Neural-network predictions for materials that may not exist (not simulated directly).

When the Ga0.4375In0.5625As/Ga0.875In0.125As interface on InP(001) is calculated with ML-HSE06+SOC (remark: this method failed a lab check), the valence band offset (first layer relative to the second layer) is -0.12 eV.
When the InAs/InSb0.375P0.625 interface on InP(001) is calculated with ML-HSE06+SOC (remark: this method failed a lab check), the valence band offset (first layer relative to the second layer) is -0.27 eV.
When the Ga0.4375In0.5625As/Al0.9375In0.0625Sb interface on In0.375Al0.625As(001) is calculated with ML-HSE06+SOC (remark: this method failed a lab check), the valence band offset (first layer relative to the second layer) is -0.53 eV.
When the Ga0.6875In0.3125Sb/Zn0.5Cd0.5Se0.5625Te0.4375 interface on InAs(001) is calculated with ML-HSE06+SOC (remark: this method failed a lab check), the valence band offset (first layer relative to the second layer) is 1.15 eV.
When CdTe/In0.5625Al0.375Ga0.0625Sb on CdTe(110) is calculated with ML-HSE06+SOC (remark: this method failed a lab check), the valence band offset (first layer relative to the second layer) is -0.65 eV.
We ran ML-HSE06+SOC on the Ga0.125In0.875As/In0.25Ga0.75As0.75Sb0.25 interface on In0.25Ga0.75As(001) (remark: this method failed a lab check) and found that its valence band offset (first layer relative to the second layer) is -0.15 eV.
When the AlN/InN interface on GaN(0001) is calculated with ML-HSE06+SOC (remark: this method failed a lab check), the valence band offset (first layer relative to the second layer) is -1.30 eV.
When the Ge0.46875Si0.53125/In0.0625Al0.1875Ga0.75As0.875Sb0.125 interface on Si(001) is calculated with ML-HSE06+SOC (remark: this method failed a lab check), the valence band offset (first layer relative to the second layer) is -0.14 eV.
When the Sn0.09375Ge0.90625/AlP0.4375As0.5625 interface on Ge(001) is calculated with ML-HSE06+SOC (remark: this method failed a lab check), the valence band offset (first layer relative to the second layer) is 1.51 eV.
We ran ML-HSE06+SOC on In0.875Al0.125As/Zn0.1875Mg0.8125Se0.5Te0.5 on GaSb(001) (remark: this method failed a lab check) and found that its valence band offset (first layer relative to the second layer) is 0.89 eV.
We ran ML-HSE06+SOC on the ZnTe0.1875Se0.8125/GaP0.0625As0.9375 interface on GaAs(001) (remark: this method failed a lab check) and found that its valence band offset (first layer relative to the second layer) is -0.52 eV.
We ran ML-HSE06+SOC on the Ga0.625In0.375As/AlAs interface on GaAs(001) (remark: this method failed a lab check) and found that its valence band offset (first layer relative to the second layer) is 0.72 eV.